Within ML-r²SCAN, tetragonal Au2 Ge1 Nb2 Sn1 (P4/nmm, #129) is found to have a reflectance (dip in reflectance) of 50 %.
monoclinic Al4 Mo1 Pd1 (Pm, #6) was studied in ML-r²SCAN, where its reflectance (dip in reflectance) equals 47 %.
Within ML-r²SCAN, Ti6Ge (C2/c) is found to have a reflectance (dip in reflectance) of 52 %.
cubic Ge1 Ho1 Pt1 (P2_13, #198) was studied in ML-r²SCAN, where its reflectance (dip in reflectance) equals 44 %.
Within ML-r²SCAN, cubic Ca15 Pd6 Rh4 Zn5 (F-43m, #216) is found to have a reflectance (dip in reflectance) of 46 %.
tetragonal Ag1 Cu1 Rh6 (P4/mmm, #123) was studied in ML-r²SCAN, where its reflectance (dip in reflectance) equals 69 %.
tetragonal Ag3 Au1 Mg1 (I4mm, #107) was studied in ML-r²SCAN, where its reflectance (dip in reflectance) equals 50 %.
orthorhombic Au4 In1 Sm1 (Pmm2, #25) was studied in ML-r²SCAN, where its reflectance (dip in reflectance) equals 52 %.
MoZn3Sc2 (C2/c) was studied in ML-r²SCAN, where its reflectance (dip in reflectance) equals 49 %.
Within ML-r²SCAN, monoclinic Pt2 Sn1 Y1 (P2_1/m, #11) is found to have a reflectance (dip in reflectance) of 41 %.
Within ML-r²SCAN+rVV10, ThCdTe (P4/nmm) is found to have a reflectance (dip in reflectance) of 35 %.
cubic Au7 Ni1 (Fm-3m, #225) was studied in ML-r²SCAN, where its reflectance (dip in reflectance) equals 54 %.
Within ML-r²SCAN, monoclinic Au1 Hf1 Ir1 (Cm, #8) is found to have a reflectance (dip in reflectance) of 43 %.
Within ML-r²SCAN, Sc4RhCu2Pt (P-3) is found to have a reflectance (dip in reflectance) of 34 %.
hexagonal Ca3 Ir3 Ni2 Ru1 (P-62m, #189) was studied in ML-r²SCAN, where its reflectance (dip in reflectance) equals 53 %.
rhombohedral C3 S1 Se4 Y8 (R-3m, #166) was studied in ML-r²SCAN, where its reflectance (dip in reflectance) equals 23 %.
Within ML-r²SCAN, tetragonal Ba2 Ge4 Ir1 Rh3 (P-4m2, #115) is found to have a reflectance (dip in reflectance) of 39 %.
orthorhombic B2 Ni1 Ta1 V1 (Imm2, #44) was studied in ML-r²SCAN, where its reflectance (dip in reflectance) equals 47 %.
hexagonal Au2 In1 Y1 (P6_3/mmc, #194) was studied in ML-r²SCAN, where its reflectance (dip in reflectance) equals 40 %.
cubic I3 La3 Sb1 (I4_132, #214) was studied in ML-r²SCAN+rVV10, where its reflectance (dip in reflectance) equals 13 %.
Within ML-r²SCAN, LaNi2GeSb (P4/nmm) is found to have a reflectance (dip in reflectance) of 38 %.
Within ML-r²SCAN, tetragonal Al15 Mg4 Nb1 (P4/mmm, #123) is found to have a reflectance (dip in reflectance) of 74 %.
Within ML-r²SCAN, ScHfP (Cmcm) is found to have a reflectance (dip in reflectance) of 40 %.
Within ML-r²SCAN, AgRhSnS3 (Cmcm) is found to have a reflectance (dip in reflectance) of 34 %.
hexagonal Ca1 Y1 Zn1 (P-6m2, #187) was studied in ML-r²SCAN, where its reflectance (dip in reflectance) equals 44 %.
rhombohedral Gd3 O1 S3 Y8 (R-3m, #166) was studied in ML-r²SCAN, where its reflectance (dip in reflectance) equals 38 %.
hexagonal Al6 Ba1 Y2 (P6/mmm, #191) was studied in ML-r²SCAN, where its reflectance (dip in reflectance) equals 47 %.
Sc4U3Fe3Co2As8 (P4/nmm) was studied in ML-r²SCAN, where its reflectance (dip in reflectance) equals 42 %.
orthorhombic O1 Sn2 Sr3 (Cmcm, #63) was studied in ML-r²SCAN+rVV10, where its reflectance (dip in reflectance) equals 33 %.
Within ML-r²SCAN, hexagonal Ag1 Ba3 In3 Pd1 Pt1 (P-6, #174) is found to have a reflectance (dip in reflectance) of 39 %.
Within ML-r²SCAN, rhombohedral Au8 Ca3 Sr1 (R3m, #160) is found to have a reflectance (dip in reflectance) of 40 %.
Within ML-r²SCAN, hexagonal Au2 Ga1 Hf1 (P6_3/mmc, #194) is found to have a reflectance (dip in reflectance) of 46 %.